Estimated by a model fitted to DFT

K on Al's site next to interstitial H in α-Al2O3 (R-3c) was studied in estimated HSE, where its complex binding energy for (K_Al-H_i)^0 formed from K_Al^-1 + H_i^+1 (positive means attraction) equals 1.41 eV.

W on Hf's site next to interstitial K in HfO2 (Pca21) was studied in ML-HSE, where its complex binding energy for (W_Hf-K_i)^-3 formed from W_Hf^-4 + K_i^+1 (positive means attraction) equals 1.54 eV.